Estimates for ideal, clean interfaces

PbTe(100)/ZrS2(0001) stack / estimated r²SCAN+rVV10 / interfacial work of separation 0.37 J/m2
P21/c Pt5Se4(001) on Pm-3m YMg(110) / estimated r²SCAN+rVV10 / interfacial work of separation 2.95 J/m2
KBr(100)/cubic HfO2(110) stack / estimated r²SCAN+rVV10 / interfacial work of separation 0.47 J/m2
Rh(100)/KNO3(11-20) stack / estimated r²SCAN+rVV10 (remark: this method failed a lab check: work of separation) / interfacial work of separation 0.77 J/m2
NdPdBi(110)/Sb2Se3(100) stack / estimated r²SCAN+rVV10 / interfacial work of separation 0.96 J/m2
TiIr3(110)/RbF(100) stack / estimated r²SCAN+rVV10 (remark: this method failed a lab check: work of separation) / interfacial work of separation 0.63 J/m2
Cmmm Ta5B6(010) on P-6m2 WC(10-10) / estimated r²SCAN+rVV10 / interfacial work of separation 5.1 J/m2
Ga(010) on Mo2C(101) (ζ-Fe2N structure) / estimated r²SCAN+rVV10 (remark: this method has passed no lab check, and failed one on pairs that react) / interfacial work of separation 3.03 J/m2
P4/mcc TaTe4(110) on Fd-3m ZrMo2(110) / estimated r²SCAN+rVV10 / interfacial work of separation 2.6 J/m2
CuAu(001)/Ru(10-11) stack / estimated r²SCAN+rVV10 / interfacial work of separation 4.25 J/m2
R-3 Ba2BiSbO6(11-20) on P3121 Te(10-10) / estimated r²SCAN+rVV10 / interfacial work of separation 0.35 J/m2
RbBr(110)/ScAlO3(100) stack / estimated r²SCAN+rVV10 / interfacial work of separation 0.86 J/m2
TaB(010)/RuO2(110) stack / estimated r²SCAN+rVV10 / interfacial work of separation 5.17 J/m2
Pm-3m CoGa(111) on P-3m1 SrMg2Sb2(0001) / estimated r²SCAN+rVV10 (remark: this method failed a lab check: work of separation) / interfacial work of separation 2.11 J/m2
Nb3Ge(111)/Rb2SnCl6(111) stack / estimated r²SCAN+rVV10 (remark: this method failed a lab check: work of separation) / interfacial work of separation 1.71 J/m2
ThIr5(10-10)/CuGaSe2(110) stack / estimated r²SCAN+rVV10 (remark: this method failed a lab check: work of separation) / interfacial work of separation 2.44 J/m2
IrO2(100)/SiGe(110) stack / estimated r²SCAN+rVV10 (remark: this method failed a lab check: work of separation) / interfacial work of separation 3.01 J/m2
Pm-3m YZn(100) on P-3m1 SnSe2(0001) / estimated r²SCAN+rVV10 (remark: this method failed a lab check: work of separation) / interfacial work of separation 4.33 J/m2
cubic HfO2(110)/cubic C(110) stack / estimated r²SCAN+rVV10 / interfacial work of separation 1.59 J/m2
CrO2(110)/LaCuO2(01-12) stack / estimated r²SCAN+rVV10 (remark: this method failed a lab check: work of separation) / interfacial work of separation 1.68 J/m2
Zr2Si(211)/ZrGeTe4(010) stack / estimated r²SCAN+rVV10 (remark: this method failed a lab check: work of separation) / interfacial work of separation 1.36 J/m2
TiB(101)/TiSi2(111) [Fddd] stack / estimated r²SCAN+rVV10 / interfacial work of separation 3.73 J/m2
Ga(100)/Sr2NI(11-20) stack / estimated r²SCAN+rVV10 (remark: this method failed a lab check: work of separation) / interfacial work of separation 1.13 J/m2
I4/mcm CoSn2(101) on I4/mmm Ba2ZnN2(001) / estimated r²SCAN+rVV10 (remark: this method failed a lab check: work of separation) / interfacial work of separation 0.99 J/m2